Machine-learning estimates, not calculations

P4/mmm CoPt(100) on Fdd2 Y3Ge5(001) by estimated r2SCAN+rVV10 -> separation work 3.26 J/m2
hexagonal ZrB$_{2}$(10$\bar{1}$1) on trigonal MgAl$_{2}$C$_{2}$(0001) by estimated r2SCAN+rVV10 (remark: this method failed a lab check: work of separation) -> separation work 2.27 J/m2
hexagonal YGa$_{2}$(0001) on γ′-Cu$_{3}$Al(021) by estimated r2SCAN+rVV10 -> separation work 2.66 J/m2
hexagonal BaAg$_{5}$(11$\bar{2}$1) on hcp Lu(10$\bar{1}$0) by estimated r2SCAN+rVV10 -> separation work 2.18 J/m2
fcc Cu(110) on monoclinic In$_{2}$Ge$_{2}$O$_{7}$(010) by estimated r2SCAN+rVV10 (remark: this method failed a lab check: work of separation) -> separation work 1.72 J/m2
hexagonal TaB$_{2}$(0001) on rhombohedral CdCl$_{2}$(0001) by estimated r2SCAN+rVV10 (remark: this method failed a lab check: work of separation) -> separation work 0.62 J/m2
cubic CoSi(110) on rock-salt PaN(100) by estimated r2SCAN+rVV10 -> separation work 2.32 J/m2
orthorhombic PtGe(011) on tetragonal AgInSe$_{2}$(101) by estimated r2SCAN+rVV10 (remark: this method failed a lab check: work of separation) -> separation work 0.97 J/m2
fcc Cu(100) on orthorhombic YSi(111) by estimated r2SCAN+rVV10 -> separation work 2.42 J/m2
B-ended YB$_{2}$(0001)–V(110) interface by estimated r2SCAN+rVV10 (remark: this method has passed no lab check, and failed one on pairs that react) -> ideal work of separation (W$_{sep}$) 7.02 J/m2
P4/mbm Nb3B2(100) on P63/mmc InGaO3(10-10) by estimated r2SCAN+rVV10 (remark: this method failed a lab check: work of separation) -> separation work 2.83 J/m2
ZrN(110)–Ce(001) interface by estimated r2SCAN+rVV10 (remark: this method has passed no lab check, and failed one on pairs that react) -> ideal work of separation (W$_{sep}$) 2.86 J/m2
rhombohedral HgIn(11$\bar{2}$0) on tetragonal MnF$_{2}$(100) by estimated r2SCAN+rVV10 (remark: this method failed a lab check: work of separation) -> separation work 0.45 J/m2
tetragonal AuI(001) on tetragonal KGa$_{3}$(112) by estimated r2SCAN+rVV10 -> separation work 0.4 J/m2
cubic Mg$_{2}$Ge(110) on cubic RbCl(100) by estimated r2SCAN+rVV10 -> separation work 0.34 J/m2
orthorhombic VB(111) on hexagonal WC(10$\bar{1}$0) by estimated r2SCAN+rVV10 -> separation work 4.93 J/m2
I4/mcm Nb5Ge3(211) on R-3m CaCN2(01-12) by estimated r2SCAN+rVV10 (remark: this method failed a lab check: work of separation) -> separation work 0.89 J/m2
tetragonal Hf$_{2}$Ge(211) on marcasite-type NiSb$_{2}$(010) by estimated r2SCAN+rVV10 -> separation work 2.09 J/m2
Bi(0001) on Si-ended Mo5Si3(110) (W5Si3 structure) by estimated r2SCAN+rVV10 (remark: this method has passed no lab check, and failed one on pairs that react) -> ideal work of separation (W$_{sep}$) 0.8 J/m2
R-3c LaCuO3(11-20) on I41/amd HfSiO4(101) by estimated r2SCAN+rVV10 (remark: this method failed a lab check: work of separation) -> separation work 1.41 J/m2
O-ended PtCoO$_{2}$(0001)–Be(0001) interface by estimated r2SCAN+rVV10 (remark: this method has passed no lab check, and failed one on pairs that react) -> ideal work of separation (W$_{sep}$) 3.94 J/m2
α-W(110) on TiSi2-type RuAl$_{2}$(001) by estimated r2SCAN+rVV10 (remark: this method failed a lab check: work of separation) -> separation work 4.38 J/m2
baddeleyite-type ZrO$_{2}$(111)–Mo(110) interface by estimated r2SCAN+rVV10 (remark: this method failed a lab check: a work of adhesion's change between two substrates) -> ideal work of separation (W$_{sep}$) 1.8 J/m2
cubic ThN(100) on hexagonal YCu$_{5}$(10$\bar{1}$0) by estimated r2SCAN+rVV10 -> separation work 2.19 J/m2